Approximate values from a learned model for materials that may not exist

Calculations on BL PtTe with ML-r2SCAN+rVV10 (remark: this method failed a lab check) yield a work of separation of 0.712 J/m2.

Calculations on N_O in MgGeO₃ (C2/c) (in the growth that favours it most) with ML-r2SCAN with HSE06 band edges (remark: further charges may be stable) yield a defect formation energy E^f for a mid-gap Fermi level of 2.56 eV.